Estimates for ideal, clean interfaces

With ML-predicted r2SCAN+rVV10, we obtain for a MnBi(10-10)/Nb2Se3(10-1) junction a work of separation of 0.38 J/m².
With ML-predicted r2SCAN+rVV10, we obtain for Pm-3m HoRh(100) on Cmcm HfSi2(010) a work of separation of 4.94 J/m².
Calculations on Pm-3m ScPt3(111) on I4/mmm VNi3(112) with ML-predicted r2SCAN+rVV10 yield a work of separation of 4.35 J/m².
With ML-predicted r2SCAN+rVV10, we obtain for a NbRh3(100)/PtGe(001) junction a work of separation of 3.64 J/m².